Estimates from a network trained on simulations for materials that may not exist (not calculations)

Within ML-r2SCAN, Fe₀.₇₁Ni₀.₂₁Ta₀.₀₈ metallic glass (remark: a learned potential made the glass) is found to have a formation energy of 0.09 eV/atom.

a-Si₀.₆₁Y₀.₂Hf₀.₁₉O₁.₉ was studied in ML-r2SCAN+rVV10 (remark: a learned potential made the glass), where its formation energy equals -3.28 eV/atom.

Within ML-r2SCAN+rVV10, a-Sb₀.₄₅Te₀.₃₆Se₀.₁₉ (remark: a learned potential made the glass) is found to have a formation energy of -0.04 eV/atom.

a-S₀.₅₁Ge₀.₂₆Si₀.₂₃ was studied in ML-r2SCAN+rVV10 (remark: a learned potential made the glass), where its formation energy equals -0.36 eV/atom.

Within ML-r2SCAN+rVV10, a-SiBNH (atomic ratio Si:B:N:H = 24:43:17:16, ρ = 1.703 g/cm³) (remark: a learned potential made the glass) is found to have a formation energy of -0.11 eV/atom.

a-Te₀.₄₆Sb₀.₂₅Se₀.₂₅Ag₀.₀₄ was studied in ML-r2SCAN+rVV10 (remark: a learned potential made the glass), where its formation energy equals -0.01 eV/atom.

Within ML-r2SCAN+rVV10, a-ZnInSnOx (Zn:In:Sn = 38:36:26) (remark: a learned potential made the glass) is found to have a formation energy of -1.70 eV/atom.

a-Zn₀.₄₈In₀.₃₂K₀.₂O₁.₀₆ was studied in ML-r2SCAN+rVV10 (remark: a learned potential made the glass), where its formation energy equals -1.67 eV/atom.

a-Zn₀.₇₁Ga₀.₁₅Sn₀.₁₄O₁.₂₁ was studied in ML-r2SCAN+rVV10 (remark: a learned potential made the glass), where its formation energy equals -1.66 eV/atom.

Co₀.₈₁Ta₀.₁₁B₀.₀₈ metallic glass was studied in ML-r2SCAN (remark: a learned potential made the glass), where its formation energy equals 0.06 eV/atom.

Within ML-r2SCAN+rVV10, a-Se₀.₄₁Sb₀.₂₅Ni₀.₁₇Nb₀.₁₇ (remark: a learned potential made the glass) is found to have a formation energy of -0.37 eV/atom.

a-Nb₀.₅₁Sr₀.₄₉O₁.₇₆ was studied in ML-r2SCAN+rVV10 (remark: a learned potential made the glass), where its formation energy equals -3.12 eV/atom.

Within ML-r2SCAN+rVV10, a-Sn₀.₇Zr₀.₂₄Ge₀.₀₆Ox (remark: a learned potential made the glass) is found to have a formation energy of -2.18 eV/atom.

Within ML-r2SCAN, Fe₀.₈₄C₀.₁₁Co₀.₀₅ metallic glass (remark: a learned potential made the glass) is found to have a formation energy of 0.17 eV/atom.

a-Zn₀.₆₆H₀.₃₄ (ρ = 2.319 g/cm³) was studied in ML-r2SCAN+rVV10 (remark: a learned potential made the glass), where its formation energy equals 0.17 eV/atom.

Within ML-r2SCAN+rVV10, a-Si₀.₄₄Sr₀.₃₄B₀.₂₂O₁.₅₅ (remark: a learned potential made the glass) is found to have a formation energy of -3.04 eV/atom.